Estimated by a model fitted to DFT

| formula | symmetry | system | method | remark | result |
|---|---|---|---|---|---|
| monoclinic ZrO2 | No. 14 | manganese–copper complex (Mn_i–Cu_i) | ML-predicted HSE06 | shallow levels aren't counted | (+/0) level's depth below the conduction band minimum 1.01 eV |
| zinc-blende Si0.5Ge0.5 | - | chromium–antimony complex (Cr_i–Sb_Ge), long-range-ordered alloy | ML-estimated HSE06 | shallow levels aren't counted | (2+/+) level's depth below the conduction band minimum 0.67 eV |
| α-Al2O3 | - | tin–silicon complex (SnAl–SiAl) | ML-HSE06 | shallow levels aren't counted | (2−/4−) level's depth below the conduction band minimum 0.02 eV |
| diamond cubic Si | Fd-3m | Mg on Si's site next to interstitial vanadium (V, which isn't a vacancy) | ML-estimated HSE06 | shallow levels aren't counted | (+/0) level's depth below the conduction band minimum 0.66 eV |
| hexagonal La2O3 | No. 164 | oxygen–boron complex (O_i–B_La) | ML-estimated HSE06 | shallow levels aren't counted | (2−/4−) level's depth below the conduction band minimum 0.42 eV |
| HfZrO4 | Pc | B on Zr's site next to Be on Zr's site, an ordered alloy | estimated HSE06 | shallow levels aren't counted | (2+/+) level's depth below the conduction band minimum 4.88 eV |
| 4H-SiC | - | sodium–beryllium complex (Na_i–Be_Si) | ML-estimated HSE06 | shallow levels aren't counted | (0/−) level's depth below the conduction band minimum 2.59 eV |
| anatase (TiO2) | - | hydrogen–beryllium complex (H_i–Be_i) | ML-predicted HSE06 | shallow levels aren't counted | (3+/+) level's depth below the conduction band minimum 0 eV |
| β-Si3N4 | - | yttrium–sodium complex (YSi–NaSi) | surrogate HSE06 | shallow levels aren't counted | (+/0) level's depth below the conduction band minimum 5.3 eV |
| rutile SnO2 | P42/mnm | interstitial Mn next to interstitial Na | ML-HSE06 | shallow levels aren't counted | (2+/+) level's depth below the conduction band minimum 0.5 eV |
| monoclinic HfO2 | - | cobalt–lanthanum complex (Co_i–La_Hf) | surrogate HSE06 | shallow levels aren't counted | (2+/+) level's depth below the conduction band minimum 4.09 eV |
| zinc-blende GaAs | F-43m | P on As's site next to interstitial F | ML-predicted HSE06 | shallow levels aren't counted | (+/−) level's depth below the conduction band minimum 1.01 eV |
| rhombohedral LaAlO3 | - | manganese–zirconium complex (Mn_i–Zr_La) | ML-predicted HSE06 | shallow levels aren't counted | (+/0) level's depth below the conduction band minimum 0.88 eV |
| monoclinic Ga2O3 | - | tantalum–silicon complex (TaGa–SiO) | surrogate HSE06 | shallow levels aren't counted | (+/0) level's depth below the conduction band minimum 1.5 eV |
| wurtzite ZnO | - | carbon–indium complex (C_i–In_Zn) | ML-HSE06 | shallow levels aren't counted | (2+/+) level's depth below the conduction band minimum 1.37 eV |
| InGaZnO4 | P2/m | Ag on Ga's site next to Mg on Zn's site, an ordered alloy | ML-estimated HSE06 | shallow levels aren't counted | (0/−) level's depth below the conduction band minimum 2.08 eV |
| wurtzite GaN | - | manganese–aluminum complex (Mn_i–Al_Ga) | ML-predicted HSE06 | shallow levels aren't counted | (+/0) level's depth below the conduction band minimum 0.88 eV |
| zinc-blende InP | No. 216 | complex formed by a vanadium interstitial defect and a nitrogen interstitial defect | ML-predicted HSE06 | shallow levels aren't counted | (+/0) level's depth below the conduction band minimum 0.47 eV |
| 2H-MoS2 | No. 194 | complex formed by a vanadium interstitial defect and the sulfur vacancy | ML-estimated HSE06 | shallow levels aren't counted | (0/−) level's depth below the conduction band minimum 0.04 eV |
| h-BN | No. 194 | iodine–carbon complex (IN–CN) | ML-estimated HSE06 | shallow levels aren't counted | (2+/+) level's depth below the conduction band minimum 4.99 eV |
| orthorhombic Si2N2O | No. 36 | yttrium–phosphorus complex (YSi–PSi) | ML-predicted HSE06 | shallow levels aren't counted | (0/2−) level's depth below the conduction band minimum 1.37 eV |
| diamond-cubic Ge | Fd-3m | Te on Ge's site next to interstitial Na | ML-predicted HSE06 | shallow levels aren't counted | (3+/+) level's depth below the conduction band minimum 0.34 eV |
| MgO | Fm-3m | B on Mg's site next to interstitial Li | surrogate HSE06 | shallow levels aren't counted | (0/−) level's depth below the conduction band minimum 0.53 eV |
| low quartz (SiO2) | - | lithium–vacancy complex (Li_i–V_O) | ML-predicted HSE06 | shallow levels aren't counted | (0/−) level's depth below the conduction band minimum 1.15 eV |